Surrogate-model predictions

3C-SiC, Br_Si-Ti_Si complex
functional: surrogate HSE06
binding energy with pair and constituents neutral: 0.32 eV

polar orthorhombic HfO2, Be substituting for Hf with the Zr_Hf substitutional defect as its nearest neighbour
functional: ML-HSE06
binding energy (positive if they attract) (Be_Hf(+1) + Zr_Hf(0) + h⁺ → Be_Hf–Zr_Hf(+2)): 0.27 eV

wurtzite GaN in P63mc, Y on the Ga sublattice and a single Ga interstitial on neighbouring sites
functional: ML-predicted HSE06
remark: shallow levels aren't counted
position of the +3/+1 level above the VBM: 2.32 eV

α-Al2O3 in R-3c, nearest-neighbor pair of a H atom at an interstitial site and a Li atom occupying an Al site
functional: ML-HSE06
binding energy (positive if they attract) (Li_Al(-1) + H_i(+1) → Li_Al–H_i(0)): 1.39 eV